Properties predicted by machine learning for known or invented materials (not first-principles results):

compound; method; remark; estimated Tauc gap [eV]
amorphous Te-Ge-S (33 at.% Ge and 25 at.% S, balance Te); ML-r2SCAN with HSE06's shift; "a learned potential made the glass; this method failed a lab check"; 0.73
amorphous Bi-Se-Te-As (25 at.% Se, 20 at.% Te and 17 at.% As, balance Bi); ML-r2SCAN with HSE06's shift; "a learned potential made the glass; this method failed a lab check"; 0.93
amorphous aluminum zirconium hafnium tungsten oxide (Zr/(Al+Zr+Hf+W) = 0.36, Hf/(Al+Zr+Hf+W) = 0.12, W/(Al+Zr+Hf+W) = 0.07); ML-r2SCAN with HSE06's shift; "a learned potential made the glass; this method failed a lab check"; 4.55
amorphous lanthanum scandium zirconium oxide (Sc/(La+Sc+Zr) = 0.27, Zr/(La+Sc+Zr) = 0.13); ML-r2SCAN with HSE06's shift; "a learned potential made the glass; this method failed a lab check"; 5.16
amorphous P16Si7Se77; ML-r2SCAN with HSE06's shift; "a learned potential made the glass; this method failed a lab check"; 1.61
amorphous Si49La42P9 oxide; ML-r2SCAN with HSE06's shift; "a learned potential made the glass; this method failed a lab check"; 6.47
amorphous Si66Ba28Zr6 oxide; ML-r2SCAN with HSE06's shift; "a learned potential made the glass; this method failed a lab check"; 5.98
amorphous W39Si32Te19Ta10 oxide; ML-r2SCAN with HSE06's shift; "a learned potential made the glass; this method failed a lab check"; 4.03